Approximate values from a learned model for known or invented materials (not simulated directly).

hexagonal Ra3Ta6Si4O26 (space group P-62m) (at 300 K) was studied in ML-r2SCAN, where its coherences' conductivity κC as a percentage of total lattice thermal conductivity equals 15.0.
cubic zinc indate (ZnIn2O4) (space group Fd-3m) (at 300 K) was studied in ML-r2SCAN, where its coherences' conductivity κC as a percentage of total lattice thermal conductivity equals 2.3.
Within ML-r2SCAN, BaYW2AuSeS6 (space group Cmcm) (at 300 K) is found to have a coherences' conductivity κC as a percentage of total lattice thermal conductivity of 7.0.
monoclinic NaSb3O8 (space group P21/c) (at 300 K) was studied in ML-r2SCAN, where its coherences' conductivity κC as a percentage of total lattice thermal conductivity equals 8.7.
Ca3Ni3MnO8 (space group R-3m) (at 300 K) was studied in ML-r2SCAN+U, where its coherences' conductivity κC as a percentage of total lattice thermal conductivity equals 5.2.
triclinic Li8Te2O9 (space group P-1) (at 300 K) was studied in ML-r2SCAN+U, where its coherences' conductivity κC as a percentage of total lattice thermal conductivity equals 26.2.
Within ML-r2SCAN+rVV10, orthorhombic Ba5P4 (space group Cmce) (at 300 K) is found to have a coherences' conductivity κC as a percentage of total lattice thermal conductivity of 14.3.
Within ML-r2SCAN, trigonal Li6SrPb2O6 (space group P3m1) (at 300 K) is found to have a coherences' conductivity κC as a percentage of total lattice thermal conductivity of 18.6.
monoclinic Ba2Ag2TiS5 (space group C2/m) (at 300 K) was studied in ML-r2SCAN, where its coherences' conductivity κC as a percentage of total lattice thermal conductivity equals 31.6.
Within ML-r2SCAN+U, Cd2Ba3O8 (space group P6/mmm) (at 300 K) is found to have a coherences' conductivity κC as a percentage of total lattice thermal conductivity of 25.1.
rhombohedral Ag3VTe3S (space group R3m) (at 300 K) was studied in ML-r2SCAN, where its coherences' conductivity κC as a percentage of total lattice thermal conductivity equals 4.6.
rhombohedral Ni3SeO6 (space group R3) (at 300 K) was studied in ML-r2SCAN+U, where its coherences' conductivity κC as a percentage of total lattice thermal conductivity equals 1.6.
Within ML-r2SCAN, GaVO4 (space group F-43m) (at 300 K) is found to have a coherences' conductivity κC as a percentage of total lattice thermal conductivity of 17.1.
orthorhombic lead hexafluorozirconate (PbZrF6) (space group Cmme) (at 300 K) was studied in ML-r2SCAN, where its coherences' conductivity κC as a percentage of total lattice thermal conductivity equals 37.5.
tetragonal NiPdO2 (space group I-4m2) (at 300 K) was studied in ML-r2SCAN+U, where its coherences' conductivity κC as a percentage of total lattice thermal conductivity equals 0.3.
Within ML-r2SCAN+U, Mn2Be3H5O2F3 (space group P21/c) (at 300 K) is found to have a coherences' conductivity κC as a percentage of total lattice thermal conductivity of 16.5.